Mg3GaSb3 (space group Cmce), Sn on Mg's site by ML-hybrid DFT (HSE06) (remark: further charges may be stable) → transition level above valence band (+1/0) 0.35 eV
CuInSeS (space group Cc), Mg substituting for Cu (Mg_Cu) by ML-r²SCAN with HSE06 band edges (remark: further charges may be stable) → transition level above valence band (+1/0) 0.97 eV
LiNbRhTl (space group F-43m), Li vacancy (V_Li) by ML-r²SCAN with HSE06 band edges (remark: further charges may be stable) → transition level above valence band (+1/0) 0.03 eV
SrO (space group Fm-3m), Cl substituting for O (Cl_O) by ML-hybrid DFT (HSE06) (remark: further charges may be stable) → transition level above valence band (+1/0) 4.85 eV
Co3BeSe4 (space group I-42m), Co on Se's site by ML-DD-RSH-CAM (remark: further charges may be stable) → transition level above valence band (+1/0) 1.20 eV
Be2Si2AsP3 (space group C2), O on P's site by ML-r²SCAN with HSE06 band edges (remark: further charges may be stable) → transition level above valence band (+1/0) 1.12 eV
Bi2Se2S (space group Pnma), Br substituting for Se (Br_Se) by ML-r²SCAN+rVV10 with HSE06 band edges (remark: further charges may be stable) → transition level above valence band (+1/0) 1.56 eV
KTbS2 (space group R-3m), K interstitial (K_i) by ML-hybrid DFT (HSE06) (remark: further charges may be stable; 4f levels left out) → transition level above valence band (+1/0) 3.16 eV
Zn2SnO4 (space group Cmmm), C substituting for Sn (C_Sn) by ML-r²SCAN with HSE06 band edges (remark: further charges may be stable) → transition level above valence band (+1/0) 0.91 eV
Mg2SnO4 (space group Imma), interstitial Mg by ML-hybrid DFT (HSE06) (remark: further charges may be stable) → transition level above valence band (+1/0) 4.25 eV
Hf3GeO8 (space group I-42m), Hf vacancy (V_Hf) by ML-hybrid DFT (HSE06) (remark: further charges may be stable) → transition level above valence band (+1/0) 1.47 eV
BaGaSnH (space group P3m1), Si on Ga's site by ML-DD-RSH-CAM (remark: further charges may be stable) → transition level above valence band (+1/0) 0.80 eV